Read every value below as a machine-learned estimate of what the stated method would give, not as a calculation or measurement. Some random noise has been added.

In the case of a vanadium-on-Hf substitution complexed with a Fe interstitial defect in monoclinic hafnium oxide (P2₁/c, #14), the binding energy of the complex (neutral pair from neutral constituents, isolated defects minus complex) from estimated HSE is about 2.32 eV.
Note on the Ca–Ni complex (Ca_Ce–Ni_i) in ceria (CeO2) (No. 225): pair binding energy (positive = bound) for neutral defects with estimated HSE is 3.6 eV.
The estimated r²SCAN data give the interface segregation energy (lowest-energy interface site minus semiconductor bulk site) for the HfNi2Si2 (relaxed from COD 1539240)/Si(001) interface with a single vanadium interstitial (remark: an idealized interface) as -1.0 eV.
In this work, the interfacial work of separation (both surfaces relaxed, impurity retained by the one that binds it more strongly) for Tl(0001)/NbB(111) with Mn at 7.3 atoms per nm² between film and substrate (remark: not checked against measurements) at the estimated r²SCAN level is about 1.8 J/m².
Here the relaxed work of separation (cost per unit area of detaching the film, with the impurity on the more favourable face) for Sr-ended SrVO3(001) coated with W(110), with N at 0.75 monolayer coverage at the boundary (remark: not checked against measurements) is given by estimated r²SCAN as about 1.33 J/m².
Checked the estimated HSE pairing energy (neutral defects, positive = bound) for an arsenic vacancy complexed with tungsten incorporated on the gallium sublattice in CuAu-I ordered In0.5Ga0.5As (P-4m2, alloy in an ordered configuration) and got 0.3 eV.
Estimated r²SCAN segregation energy per atom (most stable interface position minus a position inside the semiconductor) for an interface between Y0.8Al0.2O1.5 and Si(001) containing an extra S atom between lattice sites (remark: an idealized interface; a learned potential made the glass): -2.7 eV.
The estimated r²SCAN prediction for the segregation energy (best interface site versus semiconductor bulk, negative values favour pile-up) of one Au atom in an interstitial position at the interface between NiP and Si(110) (remark: an idealized interface) is -2.6 eV.
For a complex of a Na substitutional on Y and a Te substitutional on O in cubic yttrium(III) oxide, the pair binding energy for neutral pair from neutral constituents (> 0 is attractive) expected from estimated HSE is 2.81 eV.
The estimated r²SCAN+rVV10 prediction for the relaxed separation work (lower of the values for leaving the impurity on the film or on the substrate) of TiAl(101) on BeAl2O4(101) with N at a dose of 6.2e14 cm^-2 between them (remark: this method failed a lab check: a work of adhesion's change between two substrates) is 2.05 J/m².
Question: For C at a site normally held by Si located at the SiGe(001)/La0.9Ga0.1O1.5 boundary (remark: an idealized interface; a learned potential made the glass), what is the segregation energy (dopant energy at the best interface site minus that inside the semiconductor) in estimated r²SCAN? Answer: about -1.1 eV.
Going by estimated HSE, the binding energy (neutral pair from neutral constituents, positive = bound) for substitutional manganese on the gallium site complexed with substitutional niobium on the gallium site (MnGa–NbGa) in beta-gallium(III) oxide (C2/m) should be 0.04 eV.
